Properties predicted by machine learning (not first-principles results):

- SnCrAl3Ca4BO14 [No. 1]: ML-r2SCAN+U and HSE06 magnitude of the piezoelectric charge constant under hydrostatic pressure 2.32 pC/N